# Predictions of a model fitted to DFT for known or invented materials (not first-principles results)

BiAg3Te3 (R-3) was studied in ML-r2SCAN+rVV10 and r2SCAN, where its valence-band Fröhlich constant equals 0.62.